Surrogate-model predictions

| Compound | System | Functional | E_b (isolated defects minus complex) for neutral pair from neutral constituents [eV] |
|---|---|---|---|
| Si-I | complex of the N interstitial and the Co interstitial (Nᵢ–Coᵢ) | ML-predicted HSE06 | 1.79 |